Values estimated by a neural network for real and hypothetical materials.

When a-SiO2/(Al,Bi)Ox/a-HfO2 (Al:Bi = 75:25 in the interlayer) is calculated with ML-r²SCAN (remark: a learned potential made the glass; this method failed a lab check; the HfO2 is largely crystalline), the threshold shift is -0.133 V.

When a-SiO2/(Tb,Sm)Ox/a-HfO2 (Tb:Sm = 75:25 in the interlayer) is calculated with ML-r²SCAN (remark: a learned potential made the glass; this method failed a lab check; the HfO2 is largely crystalline), the threshold shift is -0.436 V.

When a-SiO2/(Sn,Gd)Ox/a-HfO2 (Sn:Gd = 75:25 in the interlayer) is calculated with ML-r²SCAN (remark: a learned potential made the glass; this method failed a lab check; the HfO2 is largely crystalline), the threshold shift is -0.120 V.

We ran ML-r²SCAN on amorphous SiO2/HfO2 with an oxide layer of 75% In and 25% Nb (remark: a learned potential made the glass; this method failed a lab check; the HfO2 is largely crystalline) and found that its threshold shift is -0.121 V.

When a-SiO2/(Ga,Pa)Ox/a-HfO2 (Ga:Pa = 75:25 in the interlayer) is calculated with ML-r²SCAN (remark: a learned potential made the glass; this method failed a lab check; the HfO2 is largely crystalline), the threshold shift is 0.076 V.

When amorphous SiO2/HfO2 with an oxide layer of Sr, at 10.9×10¹⁴ cations/cm² is calculated with ML-r²SCAN (remark: a learned potential made the glass; this method failed a lab check; the HfO2 is largely crystalline), the threshold shift is -1.148 V.

We ran ML-r²SCAN on a-SiO2/InO_x/a-HfO2 (remark: a learned potential made the glass; this method failed a lab check; the HfO2 is largely crystalline) and found that its threshold shift is -0.168 V.

When a-SiO2/TeO_x/a-HfO2 is calculated with ML-r²SCAN (remark: a learned potential made the glass; this method failed a lab check; the HfO2 is largely crystalline), the threshold shift is -0.913 V.